Machine-learning estimates, not calculations

With ML-HSE06 hybrid DFT, we obtain for F at an interstitial site complexed with Li at an interstitial site in monoclinic HfO2 a pairing energy for (F_i-Li_i)[2-] formed from F_i[-] + Li_i[-] (energy cost of separating the pair) of 0.16 eV.
With ML-predicted HSE06 hybrid DFT, we obtain for substitutional Hf on the Ge site complexed with substitutional Mg on the Ge site in rutile GeO2 [No. 136] a pairing energy for (Hf_Ge-Mg_Ge)[-] formed from Hf_Ge[0] + Mg_Ge[-] (energy cost of separating the pair) of 0.27 eV.
Calculations on Y on Ge's site next to a vacancy of Ge in zinc-blende SiGe [F-43m] (an ordered alloy) with ML-HSE06 hybrid DFT yield a pairing energy for (Y_Ge-V_Ge)[-] formed from Y_Ge[-] + V_Ge[0] (energy cost of separating the pair) of 1.27 eV.
With ML-HSE06 hybrid DFT, we obtain for substitutional Cl on the O site complexed with substitutional Mg on the Al site in θ-Al2O3 [No. 12] a pairing energy for Fermi level at the conduction band minimum (energy cost of separating the pair) of 0.45 eV.
Calculations on a S substitutional complexed with Li at an interstitial site in diamond cubic Si [No. 227] with ML-HSE06 hybrid DFT yield a pairing energy for neutral defects (energy cost of separating the pair) of 0.78 eV.
Calculations on substitutional Cd on the Si site complexed with substitutional Sr on the Si site in low quartz (SiO2) with ML-estimated HSE06 hybrid DFT yield a pairing energy for neutral defects (energy cost of separating the pair) of 2.95 eV.
With ML-HSE06 hybrid DFT, we obtain for interstitial Li next to interstitial Li in zinc-blende GaAs [F-43m] a pairing energy for neutral defects (energy cost of separating the pair) of -0.12 eV.
Calculations on substitutional Cd on the Ga site complexed with substitutional Zn on the Ga site in wurtzite GaN with estimated HSE06 hybrid DFT yield a pairing energy for neutral defects (energy cost of separating the pair) of 0.36 eV.
Calculations on substitutional Al on the In site complexed with Li at an interstitial site in cubic In2O3 with ML-estimated HSE06 hybrid DFT yield a pairing energy for Fermi level in the middle of the gap (energy cost of separating the pair) of 0.2 eV.
Calculations on substitutional Nb on the In site complexed with vanadium at an interstitial site in ZB InP with ML-estimated HSE06 hybrid DFT yield a pairing energy for (Nb_In-vanadium_i)[0] formed from Nb_In[0] + vanadium_i[0] (energy cost of separating the pair) of 0.81 eV.
Calculations on substitutional Cd on the B site complexed with substitutional La on the B site in c-BN with ML-HSE06 hybrid DFT yield a pairing energy for (Cd_B-La_B)[-] formed from Cd_B[-] + La_B[0] (energy cost of separating the pair) of 0.07 eV.
With estimated HSE06 hybrid DFT, we obtain for substitutional Be on the Si site complexed with substitutional Bi on the C site in 4H-SiC [No. 186] a pairing energy for (Be_Si-Bi_C)[-] formed from Be_Si[2-] + Bi_C[+] (energy cost of separating the pair) of 2.62 eV.
With estimated HSE06 hybrid DFT, we obtain for substitutional F on the O site complexed with Fe at an interstitial site in ZnGaInO4 [No. 10] (ordered alloy phase) a pairing energy for neutral defects (energy cost of separating the pair) of 0.21 eV.
With ML-estimated HSE06 hybrid DFT, we obtain for substitutional B on the Zr site complexed with H at an interstitial site in zircon-type ZrSiO4 a pairing energy for (B_Zr-H_i)[2+] formed from B_Zr[+] + H_i[+] (energy cost of separating the pair) of 0.97 eV.
Calculations on substitutional Br on the O site complexed with substitutional Zn on the Ti site in rutile TiO2 with estimated HSE06 hybrid DFT yield a pairing energy for (Br_O-Zn_Ti)[+] formed from Br_O[+] + Zn_Ti[0] (energy cost of separating the pair) of 0.81 eV.
With ML-estimated HSE06 hybrid DFT, we obtain for C on O's site next to a vacancy of O in wurtzite ZnO [P63mc] a pairing energy for (C_O-V_O)[-] formed from C_O[-] + V_O[0] (energy cost of separating the pair) of 0.32 eV.
Calculations on substitutional Si on the Zr site complexed with Li at an interstitial site in ordered Hf0.5Zr0.5O2 [No. 7] (ordered alloy phase) with ML-predicted HSE06 hybrid DFT yield a pairing energy for Fermi level in the middle of the gap (energy cost of separating the pair) of 0.81 eV.
Calculations on substitutional B on the Cd site complexed with substitutional P on the Te site in sphalerite-type CdTe with ML-estimated HSE06 hybrid DFT yield a pairing energy for (B_Cd-P_Te)[0] formed from B_Cd[+] + P_Te[-] (energy cost of separating the pair) of 0.38 eV.
With surrogate HSE06 hybrid DFT, we obtain for substitutional La on the Si site complexed with substitutional Zr on the Si site in beta-Si3N4 [No. 176] a pairing energy for (La_Si-Zr_Si)[2-] formed from La_Si[-] + Zr_Si[-] (energy cost of separating the pair) of -0.14 eV.
With surrogate HSE06 hybrid DFT, we obtain for a N substitutional complexed with Co at an interstitial site in diamond (C) a pairing energy for (N_C-Co_i)[2+] formed from N_C[+] + Co_i[+] (energy cost of separating the pair) of -1.23 eV.
With ML-estimated HSE06 hybrid DFT, we obtain for substitutional Ga on the Y site complexed with Fe at an interstitial site in cubic Y2O3 [No. 206] a pairing energy for neutral defects (energy cost of separating the pair) of 0.65 eV.
With estimated HSE06 hybrid DFT, we obtain for substitutional Mo on the Ga site complexed with Fe at an interstitial site in zinc-blende GaP [No. 216] a pairing energy for Fermi level at the conduction band minimum (energy cost of separating the pair) of 0.53 eV.
With ML-estimated HSE06 hybrid DFT, we obtain for In on Zr's site next to S on O's site in monoclinic ZrO2 [P21/c] a pairing energy for (In_Zr-S_O)[5+] formed from In_Zr[-] + S_O[6+] (energy cost of separating the pair) of 1.76 eV.
Calculations on a Ga-on-Sb antisite complexed with substitutional In on the Ga site in zinc-blende GaSb with surrogate HSE06 hybrid DFT yield a pairing energy for Fermi level at the conduction band minimum (energy cost of separating the pair) of 0.13 eV.
Calculations on substitutional I on the O site complexed with substitutional Zn on the Ga site in beta-Ga2O3 [No. 12] with estimated HSE06 hybrid DFT yield a pairing energy for (I_O-Zn_Ga)[2+] formed from I_O[+] + Zn_Ga[+] (energy cost of separating the pair) of 1.55 eV.
With ML-HSE06 hybrid DFT, we obtain for substitutional I on the N site complexed with the N vacancy in Si2N2O [No. 36] a pairing energy for (I_N-V_N)[+] formed from I_N[2+] + V_N[-] (energy cost of separating the pair) of 3.23 eV.
Calculations on substitutional Nb on the Al site complexed with Co at an interstitial site in wurtzite AlN with ML-HSE06 hybrid DFT yield a pairing energy for (Nb_Al-Co_i)[-] formed from Nb_Al[0] + Co_i[-] (energy cost of separating the pair) of 1.57 eV.
Calculations on Ca on Ga's site next to Mg on In's site in CuAu-I ordered InGaAs2 [P-4m2] (an ordered alloy) with ML-HSE06 hybrid DFT yield a pairing energy for (Ca_Ga-Mg_In)[-] formed from Ca_Ga[-] + Mg_In[-] + h⁺ (energy cost of separating the pair) of -0.04 eV.
Calculations on substitutional Ba on the Sn site complexed with substitutional C on the Sn site in rutile SnO2 [No. 136] with ML-predicted HSE06 hybrid DFT yield a pairing energy for (Ba_Sn-C_Sn)[2-] formed from Ba_Sn[2-] + C_Sn[0] (energy cost of separating the pair) of 1.28 eV.
Calculations on substitutional Sr on the Sn site complexed with Mn at an interstitial site in romarchite (SnO) with ML-predicted HSE06 hybrid DFT yield a pairing energy for (Sr_Sn-Mn_i)[+] formed from Sr_Sn[0] + Mn_i[+] (energy cost of separating the pair) of 0.15 eV.
Calculations on substitutional B on the Cu site complexed with substitutional Be on the Cu site in cuprite (Cu2O) with surrogate HSE06 hybrid DFT yield a pairing energy for neutral defects (energy cost of separating the pair) of -0.14 eV.
With ML-predicted HSE06 hybrid DFT, we obtain for N on S's site next to interstitial Cl in zinc-blende ZnS [F-43m] a pairing energy for (N_S-Cl_i)[0] formed from N_S[-] + Cl_i[+] (energy cost of separating the pair) of 1.49 eV.